Neural-network predictions for materials that may not exist.

- SnTeSe3 (P2_1/c), neutral missing Se atom (V_Se), μ_Se at the Se-rich limit: ML-r2SCAN+rVV10 defect formation energy 0.66 eV
- HfScZr2N4 (hafnium scandium zirconium nitride) (Imma), neutral missing Sc atom (V_Sc), μ_Sc at the Sc-rich limit: ML-r²SCAN defect formation energy 3.78 eV
- cobalt (Co) (Fm-3m), neutral lattice vacancy (V_Co), μ_Co at the Co-rich limit: ML-r²SCAN defect formation energy 1.85 eV
- SrS2O7 (P-1), neutral O vacancy, O-rich: ML-r²SCAN defect formation energy 2.26 eV
- CuAl2-type dichromium boride, neutral missing B atom (V_B), μ_B at the B-rich limit: ML-r²SCAN defect formation energy 2.80 eV
- RbThTlPbS4 (P2_1/c), neutral missing S atom (V_S), μ_S at the S-rich limit: ML-r2SCAN+rVV10 defect formation energy 3.62 eV
- magnesium germanium nitride (MgGeN2) (P-4m2), neutral missing Mg atom (V_Mg), μ_Mg at the Mg-rich limit: ML-r²SCAN defect formation energy 6.84 eV
- La-Ir-Pd compound La2Ir3Pd3 (P6_3/mmc), neutral missing Ir atom (V_Ir), μ_Ir at the Ir-rich limit: ML-r²SCAN defect formation energy 0.68 eV
- AlNi3Ga2Rh2O12 (Pn-3), neutral missing Ni atom (V_Ni), μ_Ni at the Ni-rich limit: ML-r²SCAN defect formation energy 3.80 eV
- Ba2LuS (barium lutetium sulfide) (P-62m), neutral missing Lu atom (V_Lu), μ_Lu at the Lu-rich limit: ML-r²SCAN defect formation energy 1.40 eV
- Mn-Sn compound Mn3Sn (Pm-3n), neutral missing Mn atom (V_Mn), μ_Mn at the Mn-rich limit: ML-r²SCAN defect formation energy 0.78 eV
- C13H18N4O3S (P-1), neutral missing O atom (V_O), μ_O at the O-rich limit: ML-r²SCAN defect formation energy 1.86 eV
- silver aluminium selenide (AgAlSe2) (I-42d), neutral missing Se atom (V_Se), μ_Se at the Se-rich limit: ML-r²SCAN defect formation energy 2.93 eV
- TiTh7Si13N28 (R3), neutral missing N atom (V_N), μ_N at the N-rich limit: ML-r²SCAN defect formation energy 2.93 eV
- La-Y-Zn-Ga compound LaYZn2Ga2 (P-3m1), neutral missing Zn atom (V_Zn), μ_Zn at the Zn-rich limit: ML-r²SCAN defect formation energy 1.55 eV
- Ho2Tm4Cr6C9 (holmium thulium chromium carbide) (C2/m), neutral missing C atom (V_C), μ_C at the C-rich limit: ML-r²SCAN defect formation energy 1.49 eV